Surrogate-model predictions

ML-r2SCAN+rVV10 run on C15 YRh2(100)/emplectite BiCuS2(100) (remark: this method failed a lab check: work of separation) finished: work of separation = 2.3 J/m²
ML-r2SCAN+rVV10 run on orthorhombic MgGeN2(100)/tetragonal BaTe2(112) finished: work of separation = 1.1 J/m²
ML-r2SCAN+rVV10 run on P-3m1 Ag2F(01-11) on Fm-3m Al(111) finished: work of separation = 2 J/m²
ML-r2SCAN+rVV10 run on Ir(001) on GaN(10−10) (wurtzite structure) (remark: this method failed its lab check) finished: work of separation = 3 J/m²
ML-r2SCAN+rVV10 run on P63/mmc PtSb(10-11) on F-43m CdTe(100) (remark: this method failed a lab check: work of separation) finished: work of separation = 1 J/m²
ML-r2SCAN+rVV10 run on cubic SrTl(110)/trigonal La2O2S(01-11) (remark: this method failed a lab check: work of separation) finished: work of separation = 0.8 J/m²
ML-r2SCAN+rVV10 run on tetragonal Hf3Ge2(100)/mullite-type Bi2Al4O9(010) (remark: this method failed a lab check: work of separation) finished: work of separation = 2.2 J/m²
ML-r2SCAN+rVV10 run on B27-TiB(101)/trigonal SrMg2As2(0001) (remark: this method failed a lab check: work of separation) finished: work of separation = 2 J/m²
ML-r2SCAN+rVV10 run on Os(0001) on CaTiO3(100) (orthorhombic perovskite structure) (remark: this method failed a lab check: a work of adhesion's change between two substrates) finished: work of separation = 1.3 J/m²
ML-r2SCAN+rVV10 run on P-4m2 AlGaAs2(100) [zincblende (110)] on F-43m BP(110) finished: work of separation = 1.5 J/m²
ML-r2SCAN+rVV10 run on 1T-PtTe2(0001)/L12 Ni3Si(111) finished: work of separation = 1.6 J/m²
ML-r2SCAN+rVV10 run on tetragonal FePt(100)/monoclinic Bi2O3(10-1) (remark: this method failed a lab check: work of separation) finished: work of separation = 1.6 J/m²
ML-r2SCAN+rVV10 run on Pnma CaTiO3(010) on Ibam Na3AgO2(001) finished: work of separation = 1.6 J/m²
ML-r2SCAN+rVV10 run on fcc Au(111)/hexagonal MoC(10-10) finished: work of separation = 2.4 J/m²
ML-r2SCAN+rVV10 run on bcc V(110)/rhombohedral Sr2NI(11-20) (remark: this method failed a lab check: work of separation) finished: work of separation = 1.5 J/m²
ML-r2SCAN+rVV10 run on Pm-3m NbIr3(100) on Pnma NaMgF3(010) (remark: this method failed a lab check: work of separation) finished: work of separation = 1.4 J/m²
ML-r2SCAN+rVV10 run on orthorhombic SrZrO3(001)/half-Heusler LiAlSi(110) finished: work of separation = 1.7 J/m²
ML-r2SCAN+rVV10 run on rhombohedral HgIn(01-12)/fcc Pd(111) finished: work of separation = 3 J/m²
ML-r2SCAN+rVV10 run on P63mc MgTe(10-10) on P63mc CdSe(11-20) finished: work of separation = 0.4 J/m²
ML-r2SCAN+rVV10 run on Fd-3m SrPd2(111) on R-3c CaCO3(10-14) (remark: this method failed a lab check: work of separation) finished: work of separation = 0.8 J/m²
ML-r2SCAN+rVV10 run on Fm-3m Co(110) on R-3c AlF3(11-20) (remark: this method failed a lab check: work of separation) finished: work of separation = 0.5 J/m²
ML-r2SCAN+rVV10 run on P-3m1 PtSe2(0001) on Pmn21 Cu2HgSiS4(010) (remark: this method failed a lab check: work of separation) finished: work of separation = 0.4 J/m²
ML-r2SCAN+rVV10 run on orthorhombic NbB(001)/tetragonal Ti2N(110) finished: work of separation = 4.5 J/m²
ML-r2SCAN+rVV10 run on trigonal Ti6O(0001)/hexagonal Na3P(0001) (remark: this method failed a lab check: work of separation) finished: work of separation = 1.1 J/m²